A fitted model's guesses (not calculations)

Within ML-r²SCAN, V3TaC4 in Pm-3m, No. 221 is found to have an electrical resistivity at 300 K of 36.3 μΩ-cm.

Within ML-DD-RSH-CAM, Ni on Ca's site in Ca2SnSi2O8 in P4bm (remark: further charges may be stable) is found to have an acceptor ionization energy (0/-) of 6.17 eV.

The (101) surface of KTeOF5 in P4/nmm was studied in ML-r²SCAN, where its E_vac − E_VBM equals 8.17 eV.

a Fm-3m HfN (100) contact on I4/mmm BaO2 (110) was studied in ML-r2SCAN+rVV10 with HSE06 band edges (remark: this method failed a lab check), where its Φ_Bn equals 0.62 eV.

The (-111) face of C18H17N3 in P-1, No. 2 was studied in ML-r²SCAN, where its specific surface energy equals 0.05 J/m2.

the a-Zr0.9Ta0.1O2.05/SiGe heterojunction was studied in ML-r2SCAN with hybrid band edges (remark: a learned potential made the glass; this method failed a lab check), where its conduction band offset (CBO, Zr0.9Ta0.1O2.05 minus SiGe) equals 1.43 eV.

K2WBr4F2 in C2/m, No. 12 was studied in ML-r2SCAN+U+rVV10, where its electron effective mass m* equals 17.2 m₀.

Within ML-r2SCAN+rVV10, Mg4Se3S in P-43m, No. 215 (temperature: 300) is found to have a Tr(κ_L)/3 of the isotopically pure material at 300 K (BTE, r2SCAN functional) of 18.8 W m-1 K-1.

Germanium at the antimony position (Ge_Sb) in CsSbH2Cl8 in P-1, No. 2 was studied in ML-r2SCAN+rVV10 with HSE06 band edges (remark: further charges may be stable), where its acceptor ionization energy (0/-) equals 1.82 eV.

amorphous Si37Ga10Te53 was studied in ML-r2SCAN+rVV10 (remark: a learned potential made the glass), where its ΔE_f equals -0.01 eV/atom.

Within ML-HSE, Ca2SiO4 in C2 is found to have an optical permittivity ε_opt of 2.80.

monolayer MoSSe (Se side down) on Sb(0001) was studied in ML-r2SCAN+rVV10, where its unrelaxed work of adhesion equals 0.24 J/m2.

Ca24TlAg8Hg3 in P4/mmm, No. 123 was studied in ML-r²SCAN, where its plasma energy equals 2.44 eV.

a-Al0.53Ta0.34Si0.13Ox was studied in ML-r²SCAN (remark: a learned potential made the glass), where its formation energy E_f equals -3.02 eV/atom.

Within an ML model of the study of adsorption in HSE06 (starting from r2SCAN+rVV10's structures), the (0001) face of CaRh in R-3m, No. 166 is found to have an energy of adsorption of CO from the Heyd–Scuseria–Ernzerhof (HSE06) functional of -1.01 eV.

ZnCo10Cu12Ru in Cmmm, No. 65 was studied in ML-r²SCAN, where its E_form equals 0.09 eV/atom.

Within ML-r²SCAN, a-Zr0.53Hf0.26Mg0.21Ox (remark: a learned potential made the glass) is found to have a DC dielectric constant of 20.7.

Cr(110) on CuAlO2(01−12) (delafossite structure) was studied in ML-r2SCAN+rVV10 with HSE06 band edges, where its Φ_Bn equals 1.71 eV.

Within ML-r2SCAN+U, the (141) face of TlWAsO6 in Ima2, No. 46 is found to have an E_vac − E_VBM of 6.85 eV.

Within ML-r²SCAN, NiAs on a ZnS (110) substrate is found to have an interface energy of 1.14 J/m2.

ZrVO4 in I41md, No. 109 was studied in ML-r2SCAN+U and PBEsol+U, where its static ε_r equals 185.

The (201) face of Nb14MoPd in P4/mmm, No. 123 was studied in ML-r²SCAN, where its work function Φ equals 3.92 eV.

Within ML-HSE, Ag2BeSiTe4 in I-4, No. 82 is found to have an estimated bandgap energy of 1.77 eV.

Within ML-r²SCAN, the (103) face of RaCuNbS4 in I-4, No. 82 (from the bulk band edges) is found to have an E_vac − E_VBM of 5.63 eV.

Within ML-r2SCAN+rVV10 with HSE06 band edges, C2/m In2Ge2O7 (010) grown on Fm-3m CaS (100) is found to have a VBO (In2Ge2O7 relative to CaS) of -2.17 eV.

Pr3Ni4Ga4 in I-43m was studied in ML-r²SCAN, where its bulk modulus K equals 101 GPa.

The (110) face of Be3Al4V3ZnCuO16 in P-1, No. 2 was studied in ML-r²SCAN, where its E_vac − E_VBM equals 4.34 eV.

Within ML-r²SCAN, the (102) face of Sn2Sc5In3O2 in I4/mmm, No. 139 is found to have a work function Φ of 3.68 eV.

Within ML-r²SCAN, amorphous SiO2/HfO2 with an oxide layer of 75% Na and 25% Eu (remark: a learned potential made the glass; this method failed a lab check; the HfO2 is largely crystalline) is found to have a threshold voltage shift ΔV_th of -1.346 V.

Within ML-r2SCAN+rVV10, Bi3Te2S2 in C2/m, No. 12 is found to have an E_form of -0.24 eV/atom.

AgZn on a 3C-SiC (100) substrate was studied in ML-r²SCAN, where its interface energy equals 1.73 J/m2.

Within ML-r2SCAN+rVV10, K4ZnSb2Te8 in R3 is found to have an effective mass of a hole (m*_h) of 1.20 m₀.